Surrogate-model predictions

Ti at a Ga site beside Ag at a Ga site in β-Ga2O3 was studied in ML-HSE06, where its binding energy with the Fermi level at the conduction band's bottom equals 0.43 eV.

Within surrogate HSE06, the Ga_Si-Na_Si pair in low quartz (SiO2) is found to have an energy gain upon Ga_Si(-1) + Na_Si(-1) → Ga_Si–Na_Si(-2) of 0.26 eV.

Within ML-predicted HSE06, a nearest-neighbor pair of a vacancy on the tungsten site and a zinc atom occupying a tungsten site in 2H-WSe2 is found to have a binding energy associated with Zn_W(-1) + v_W(0) → Zn_W–v_W(-1) of 1.39 eV.

Within estimated HSE06, fluorine at an oxygen site beside arsenic on the nitrogen site in sinoite (Si2N2O) is found to have a binding energy, neutral complex from neutral partners of 0.53 eV.

Within ML-estimated HSE06, an Al_La substitution paired with substitutional carbon on the lanthanum sublattice in hexagonal La2O3 is found to have a binding energy in the neutral charge state of 0.62 eV.

Mn occupying one Ga site with substitutional Te on the P site as its nearest neighbour in zinc-blende GaP was studied in ML-HSE06, where its charge-conserving binding energy for Mn_Ga(0) + Te_P(+1) → Mn_Ga–Te_P(+1) equals 0.39 eV.

P in place of one Ge atom paired with interstitial K in α-Ge was studied in ML-HSE06, where its binding energy of the pair in charge state +2 equals -0.29 eV.

Within ML-estimated HSE06, O at a site normally held by Se next to one La atom in place of a host Zn atom in zinc-blende ZnSe is found to have a defect-pair binding energy for La_Zn(+1) + O_Se(0) → La_Zn–O_Se(+1) of 0.52 eV.

Ta on Zn's site next to interstitial Zn in wurtzite ZnO was studied in ML-estimated HSE06, where its fixed-charge binding energy (q = +2) equals -0.19 eV.

The 1NN complex of La at a site normally held by Y with a vacancy left by a missing O atom in bixbyite Y2O3 was studied in ML-estimated HSE06, where its complex binding energy with E_F at mid-gap equals 0.12 eV.

Within estimated HSE06, the nearest-neighbour configuration of the Sn-on-Ga substitution and the Cl interstitial in wurtzite GaN [P63mc] is found to have a complex binding energy for total charge +1 of -0.02 eV.

Substitutional Cl on the O sublattice next to substitutional Na on the Zr sublattice in monoclinic ZrO2 [P21/c] was studied in surrogate HSE06, where its binding energy when E_F lies at the host's own trapped hole's level equals 0.72 eV.

Within ML-predicted HSE06, Cd on the Ga site next to Li in place of one Ga atom in InGaZnO4 [P2/m] (an ordered alloy) is found to have an association energy for Cd_Ga(-1) + Li_Ga(-1) → Cd_Ga–Li_Ga(-2) of -0.1 eV.

Substitutional Sc on the Hf sublattice next to a N atom at an interstitial site in ferroelectric orthorhombic HfO2 was studied in surrogate HSE06, where its binding energy (positive if they attract) (Sc_Hf(-1) + N_i(+2) → Sc_Hf–N_i(+1)) equals 0.74 eV.

Within ML-estimated HSE06, C at a site normally held by N with an interstitial N atom as its nearest neighbour in wurtzite AlN is found to have a neutral binding energy of 2.75 eV.

The F_O-Zn_Ti pair in rutile TiO2 [P42/mnm] was studied in surrogate HSE06, where its pair binding energy at total charge +2 equals 0.24 eV.